Surrogate-model predictions

According to estimated HSE06 hybrid DFT, a defect pair of substitutional Sc on the Ga site and a Ga vacancy in monoclinic gallia has a binding energy of the complex (Sc(Ga)⁰ + V(Ga)⁰ → (Sc(Ga)–V(Ga))⁰, isolated defects minus complex) of 0 eV.
According to ML-predicted HSE06 hybrid DFT, a defect pair of substitutional B on the Hf site and substitutional Si on the Hf site in baddeleyite-type hafnium dioxide has a binding energy of the complex (B(Hf)⁺ + Si(Hf)⁺ → (B(Hf)–Si(Hf))²⁺, isolated defects minus complex) of 1.1 eV.
At the ML-HSE06 hybrid DFT level, a defect pair of a Cr interstitial and an O interstitial in cubic diamond (carbon) shows a binding energy of the complex (Fermi level at the valence band maximum, isolated defects minus complex) of 1.93 eV.
According to ML-estimated HSE06 hybrid DFT, a defect pair of a Li interstitial and a Li interstitial in Si (silicon) has a binding energy of the complex (Li(i)⁺ + Li(i)⁺ + 2 e⁻ → (Li(i)–Li(i))⁰, isolated defects minus complex) of -0.03 eV.
According to ML-predicted HSE06 hybrid DFT, a defect pair of substitutional Mo on the W site and a Na interstitial in 2H-tungsten diselenide has a binding energy of the complex (Fermi level in the middle of the gap, isolated defects minus complex) of -0.09 eV.
According to ML-predicted HSE06 hybrid DFT, a defect pair of substitutional B on the C site and a K interstitial in 4H-silicon carbide has a binding energy of the complex (B(C)⁻ + K(i)⁺ → (B(C)–K(i))⁰, isolated defects minus complex) of 0.83 eV.
According to ML-predicted HSE06 hybrid DFT, Re on Sn's site next to Sb on Sn's site in rutile SnO2 (space group P42/mnm) has a binding energy of the complex (Re(Sn)³⁺ + Sb(Sn)⁺ → (Re(Sn)–Sb(Sn))⁴⁺, isolated defects minus complex) of -1 eV.
At the ML-HSE06 hybrid DFT level, a defect pair of substitutional F on the O site and a C interstitial in argutite (germanium oxide) shows a binding energy of the complex (Fermi level at the valence band maximum, isolated defects minus complex) of -1.42 eV.
At the ML-estimated HSE06 hybrid DFT level, a defect pair of substitutional C on the O site and substitutional Ge on the Zr site in HfZrO4 (HZO) (space group Pc) (atomically ordered alloy) shows a binding energy of the complex (C(O)²⁻ + Ge(Zr)⁻ → (C(O)–Ge(Zr))³⁻, isolated defects minus complex) of 0.36 eV.
At the ML-estimated HSE06 hybrid DFT level, a defect pair of substitutional Sc on the Ga site and a vanadium interstitial in CuAu-type InGaAs2 (atomically ordered alloy) shows a binding energy of the complex (Fermi level at the conduction band minimum, isolated defects minus complex) of 0.28 eV.
According to estimated HSE06 hybrid DFT, a defect pair of substitutional Y on the Si site and substitutional Y on the Si site in alpha-quartz silicon dioxide has a binding energy of the complex (Y(Si)⁺ + Y(Si)⁺ → (Y(Si)–Y(Si))²⁺, isolated defects minus complex) of 1.33 eV.
At the ML-predicted HSE06 hybrid DFT level, a defect pair of substitutional Fe on the In site and the O self-interstitial in c-indium sesquioxide shows a binding energy of the complex (Fe(In)⁰ + O(i)⁰ → (Fe(In)–O(i))⁰, isolated defects minus complex) of 0.39 eV.
According to surrogate HSE06 hybrid DFT, a defect pair of substitutional Cl on the As site and substitutional In on the Ga site in GaAs (gallium(III) arsenide) has a binding energy of the complex (Fermi level in the middle of the gap, isolated defects minus complex) of 0.2 eV.
According to ML-HSE06 hybrid DFT, a defect pair of a Cu interstitial and a Ni interstitial in BN (boron nitride) (space group F-43m) has a binding energy of the complex (Cu(i)⁰ + Ni(i)⁰ → (Cu(i)–Ni(i))⁰, isolated defects minus complex) of 1.44 eV.
At the surrogate HSE06 hybrid DFT level, a defect pair of substitutional Sn on the Ge site and a Si vacancy in zincblende SiGe (atomically ordered alloy) shows a binding energy of the complex (Sn(Ge)⁰ + V(Si)²⁻ → (Sn(Ge)–V(Si))²⁻, isolated defects minus complex) of 0.75 eV.
According to estimated HSE06 hybrid DFT, a defect pair of substitutional Ga on the P site and an O interstitial in InP (indium(III) phosphide) has a binding energy of the complex (Ga(P)²⁻ + O(i)⁰ → (Ga(P)–O(i))²⁻, isolated defects minus complex) of 0.06 eV.